Machine-learning estimates, not calculations

[ML-predicted r²SCAN+rVV10] Pm-3m Cu3Au(100)/P-4m2 Si3Ge(110) [diamond structure (100)] (remark: this method failed a lab check: work of separation): work of separation W_sep = 3 J/m²
[ML-predicted r²SCAN+rVV10] Pm-3m NbIr3(111)/P-62m Pd2Si(11-21): work of separation W_sep = 4.2 J/m²
[ML-predicted r²SCAN+rVV10] P2_1/m ZrTe3(001)/Fm-3m ScSb(100): work of separation W_sep = 0.4 J/m²
[ML-predicted r²SCAN+rVV10] P6_3/mcm Hf5Al3N(10-10)/I-42d ZnSnP2(110) (remark: this method failed a lab check: work of separation): work of separation W_sep = 2.3 J/m²
[ML-predicted r²SCAN+rVV10] P4/mmm TiAl(001)/P-4m2 HgCdTe2(001) [zincblende (100)] (remark: this method failed a lab check: work of separation): work of separation W_sep = 2.8 J/m²
[ML-predicted r²SCAN+rVV10] Pt(111)/tugarinovite-structured WO2(100) stack (remark: this method has passed no lab check, and failed one on pairs that react): work of separation W_sep = 2 J/m²
[ML-predicted r²SCAN+rVV10] P3_121 GeO2(10-10)/Cmc2_1 Ge2ON2(100): work of separation W_sep = 4 J/m²
[ML-predicted r²SCAN+rVV10] Pm-3m Ti3AlC(111)/I4/m CsAgO(101) (remark: this method failed a lab check: work of separation): work of separation W_sep = 1 J/m²
[ML-predicted r²SCAN+rVV10] C2/m CuAl(001)/Fm-3m Fe3Al(100): work of separation W_sep = 3.8 J/m²
[ML-predicted r²SCAN+rVV10] P6_3/mcm Zr5Al3C(10-10)/P6/mmm NbB2(0001): work of separation W_sep = 4.3 J/m²
[ML-predicted r²SCAN+rVV10] I4/mcm Ni2B(101)/C2/c LuNbO4(22-1) (remark: this method failed a lab check: work of separation): work of separation W_sep = 1.4 J/m²
[ML-predicted r²SCAN+rVV10] Fm-3m HoTe(100)/P6_3/mmc PtSn(10-11): work of separation W_sep = 2 J/m²
[ML-predicted r²SCAN+rVV10] P2_1/m TiS3(101)/Immm K2PtS2(001): work of separation W_sep = 0.4 J/m²
[ML-predicted r²SCAN+rVV10] Pa-3 PdAs2(100) on P4/nmm NaMgAs(001) (remark: this method failed a lab check: work of separation): work of separation W_sep = 0.6 J/m²
[ML-predicted r²SCAN+rVV10] Im-3m V(111) on P4/mmm TaRu(111): work of separation W_sep = 5.4 J/m²
[ML-predicted r²SCAN+rVV10] Fm-3m NdTe(100)/F-43m AlSb(110) (remark: this method failed a lab check: work of separation): work of separation W_sep = 0.8 J/m²
[ML-predicted r²SCAN+rVV10] Fm-3m Co2FeAl(100) on I4/mmm Ba2SnO4(001) (remark: this method failed a lab check: work of separation): work of separation W_sep = 0.8 J/m²
[ML-predicted r²SCAN+rVV10] Fm-3m Pt(111)/Imm2 Cu2GeTe3(121): work of separation W_sep = 2.2 J/m²
[ML-predicted r²SCAN+rVV10] Cmcm CaAg(001)/Fm-3m SrF2(110) (remark: this method failed a lab check: work of separation): work of separation W_sep = 0.9 J/m²
[ML-predicted r²SCAN+rVV10] I4/mcm TiSb2(101) on I-42d CuGaSe2(110) (remark: this method failed a lab check: work of separation): work of separation W_sep = 1 J/m²
[ML-predicted r²SCAN+rVV10] Cmmm Nb5B6(010)/I-42d ZnSnSb2(100) (remark: this method failed a lab check: work of separation): work of separation W_sep = 2.6 J/m²
[ML-predicted r²SCAN+rVV10] Al3Sc(111)/aluminium diboride-structured YB2(10−11) stack (remark: this method has passed no lab check, and failed one on pairs that react): work of separation W_sep = 2.4 J/m²
[ML-predicted r²SCAN+rVV10] Pm-3m YMg(110) on Pm-3m Ti3AlN(100): work of separation W_sep = 2.2 J/m²
[ML-predicted r²SCAN+rVV10] P6_3/mmc V2GaC(10-10)/F-43m NiMnSb(110): work of separation W_sep = 1.8 J/m²